{"formula": "tetragonal MgZr₂Ni₂", "sg": "P4/mbm", "xc": "ML-DFT-r2SCAN", "resistivity–mean free path product along the best axis [×10⁻¹⁶ Ω m²]": 11.3}
{"formula": "DyOs2Rh2", "sg": "I4/mmm", "xc": "ML-DFT-r2SCAN", "resistivity–mean free path product along the best axis [×10⁻¹⁶ Ω m²]": 8.5}
{"formula": "C3Ni2Pt2", "sg": "C2/m", "xc": "ML-DFT-r2SCAN", "resistivity–mean free path product along the best axis [×10⁻¹⁶ Ω m²]": 9.2}
{"formula": "monoclinic Mg₃Ag₄Al₂", "sg": "C2/m", "xc": "ML-DFT-r2SCAN", "resistivity–mean free path product along the best axis [×10⁻¹⁶ Ω m²]": 12.1}
{"formula": "hexagonal Sc₁₀RuMg₃", "sg": "P6₃/mmc", "xc": "ML-DFT-r2SCAN", "resistivity–mean free path product along the best axis [×10⁻¹⁶ Ω m²]": 30.6}
{"formula": "hexagonal MgZr₂Cu₆", "sg": "P6/mmm", "xc": "ML-DFT-r2SCAN", "resistivity–mean free path product along the best axis [×10⁻¹⁶ Ω m²]": 9.1}
{"formula": "tetragonal Sr₅Ba₄", "sg": "I4/mmm", "xc": "ML-DFT-r2SCAN", "resistivity–mean free path product along the best axis [×10⁻¹⁶ Ω m²]": 41.0}
{"formula": "monoclinic Ba₂Zn₃In₂", "sg": "C2/m", "xc": "ML-DFT-r2SCAN", "resistivity–mean free path product along the best axis [×10⁻¹⁶ Ω m²]": 14.9}
{"formula": "Sr6Au2Ge", "sg": "Pnnm", "xc": "ML-DFT-r2SCAN", "resistivity–mean free path product along the best axis [×10⁻¹⁶ Ω m²]": 42.1}
{"formula": "orthorhombic LuNiGa₂", "sg": "Cmcm", "xc": "ML-DFT-r2SCAN", "resistivity–mean free path product along the best axis [×10⁻¹⁶ Ω m²]": 12.1}
{"formula": "hexagonal Ca₅Sc₆In₆Ni₉Pd₄", "sg": "P6₃/mmc", "xc": "ML-DFT-r2SCAN", "resistivity–mean free path product along the best axis [×10⁻¹⁶ Ω m²]": 19.6}
{"formula": "Li3Tm4Ga6Te11", "sg": "P-4m2", "xc": "ML-r2SCAN+rVV10", "resistivity–mean free path product along the best axis [×10⁻¹⁶ Ω m²]": 37.4}
{"formula": "orthorhombic Pt₂TiSi", "sg": "Fmmm", "xc": "ML-DFT-r2SCAN", "resistivity–mean free path product along the best axis [×10⁻¹⁶ Ω m²]": 24.7}
{"formula": "Zr3Fe2Si3", "sg": "Cmcm", "xc": "ML-DFT-r2SCAN", "resistivity–mean free path product along the best axis [×10⁻¹⁶ Ω m²]": 23.9}
{"formula": "tetragonal Au₂Ni₉Sn", "sg": "P4/mmm", "xc": "ML-DFT-r2SCAN", "resistivity–mean free path product along the best axis [×10⁻¹⁶ Ω m²]": 9.7}
{"formula": "tetragonal BaCu₂P₂", "sg": "I4/mmm", "xc": "ML-DFT-r2SCAN", "resistivity–mean free path product along the best axis [×10⁻¹⁶ Ω m²]": 18.1}